These notes report only estimates from a machine-learned model of what the named methods would give, not calculations or measurements. Some random noise has been added.

Next is interstitial chlorine at the plane of contact between Ta2C and Ge(111) (remark: an idealized interface), where surrogate r2SCAN meta-GGA puts the segregation energy (minimum dopant energy over interface sites minus its energy within the semiconductor) at -2.04 eV.
The surrogate r2SCAN meta-GGA value of the segregation energy (best interface site versus semiconductor bulk, negative values favour pile-up) for the nitrogen interstitial at the interface of ZrH on Si(110) (remark: an idealized interface) is about -3.0 eV.
For a system consisting of a pair made of N replacing Sb and Ru replacing Ga in zinc blende GaSb, the surrogate HSE06 hybrid DFT binding energy Eb (> 0 is attractive) for neutral pair from neutral constituents is 0.5 eV.
The surrogate r2SCAN meta-GGA data give the solute segregation energy (energy with the dopant at its preferred interface site less that with it in the semiconductor) for an extra molybdenum atom between lattice sites at the Ge(111) face beneath a layer of PtSi (remark: an idealized interface) as about -2.3 eV.
Our surrogate HSE06 hybrid DFT estimate of the Eb for neutral pair from neutral constituents (positive = bound) for the complex formed by oxygen on a lattice site and yttrium on a lattice site in cubic C (Fd-3m, #227) is about 7.2 eV.
The surrogate r2SCAN meta-GGA prediction for the interfacial segregation energy of amorphous Ho2Si2O7 on Si(100) with magnesium on a host lattice site at the interface (remark: an idealized interface; a learned potential made the glass) is -1.5 eV.
For a Zr–Pt defect pair (Zr<sub>Ge</sub>–Pt<sub>Ge</sub>) in Ge (germanium), the E<sub>b</sub> (neutral defects, positive if bound) expected from surrogate HSE06 hybrid DFT is 1.17 eV.
Using surrogate HSE06 hybrid DFT, we find that the total neutral-cluster binding energy for the dopant-decorated vacancy C3BiV in elemental silicon (Si) is 4.0 eV.
The surrogate HSE06 hybrid DFT number for the binding energy (drop in energy from two distant neutral defects to one neutral pair) of the nearest-neighbour pair of the ruthenium adatom and the V_Mo defect in MoSe2 monolayer is 5.1 eV.
In the case of Mn on C's site next to vanadium on C's site in C (Fd-3m), the binding energy (positive if they attract) (between neutral defects) from surrogate HSE06 hybrid DFT is 4.40 eV.
We consider the complex formed when an extra zinc atom between lattice sites joins a vacancy with three Bi on neighbouring lattice sites in germanium (Ge), for which the surrogate HSE06 hybrid DFT capture energy (drop in energy on adding one neutral interstitial to the neutral cluster) is 2.0 eV.
The surrogate HSE06 hybrid DFT binding energy (positive if they attract) (between neutral defects) for the complex formed by substitutional C on the Ge site and a Ta interstitial in zinc-blende SiGe (F-43m, modeled as an ordered alloy) is 0.1 eV.
The surrogate r2SCAN meta-GGA data give the segregation energy for interstitial tantalum at the plane of contact between Re and Ge(110) (remark: an idealized interface) as -3.29 eV.
As for the SbSV cluster in diamond-cubic germanium (Fd-3m), the total binding energy (energy released on assembling the neutral cluster from isolated neutral defects) with surrogate HSE06 hybrid DFT comes out at 3.9 eV.
Surrogate r2SCAN+rVV10 puts the relaxed work of separation (impurity left on the energetically preferred surface) for a layer of Be(0001) on a substrate of B-terminated NbB2(0001) with boron at 1/2 monolayer coverage sandwiched between them (remark: this method has passed no lab check, and failed one on pairs that react) at about 2.8 J/m2.
